ML-r²SCAN+rVV10 predicts that Rb3MnLa3S8 in No. 166 has a formation energy per atom of -1.85 eV atom⁻¹.
ML-DFT-r2SCAN gives Zr3Te4P4 in No. 71 a formation energy per atom of -0.77 eV atom⁻¹.